# Machine-learning estimates for real and hypothetical materials (not first-principles results)

| formula | symmetry | case | theory | remark | result |
|---|---|---|---|---|---|
| amorphous Ge25Sn25Se50 | - | - | ML-r2SCAN+rVV10 | a learned potential made the glass | Young's modulus 27.1 GPa |
| InNi5Mn2(041) surface | #55 | - | ML-RPBE | - | adsorption energy of O by RPBE -0.11 eV |
| Zn4FeMn | #123 | - | ML-r2SCAN | - | shear modulus 44.9 GPa |
| Li4MgIn2GeTe2S6 | P2 | - | ML-G0W0 with spin-orbit coupling | - | estimated band gap 3.09 eV |
| HfW2/BeTe(110) interface | - | - | ML-r2SCAN with HSE06 band edges | this method failed a lab check | electron barrier 1.39 eV |
| CuSeO4 (cupric selenate) | #2 | Cu–Se antisite pair, charge: 0 | ML-r2SCAN | - | energy to exchange two nearby atoms 3.46 eV |
| B6TeS12 | #2 | - | ML-r2SCAN | - | mean lattice thermal conductivity with one isotope of each element at 300 K by the Boltzmann equation in r2SCAN 3.3 W/(m K) |
| amorphous Si-B-Al-Ca-O-N (cation ratio Si:B:Al:Ca = 63:25:6:6, N/(N+O) = 0.35) | - | - | ML-r2SCAN+rVV10 | a learned potential made the glass | density 2.47 g/cm³ |